ML-r²SCAN+rVV10 gives amorphous Al0.74Si0.17Hf0.09O0.65N0.65 (remark: a learned potential made the glass) a volumetric mass density of 3.90 g/cm³.

ML-r2SCAN gives the (111) surface of B2O3 in Cmc21 an E_surf of 0.92 J/m2.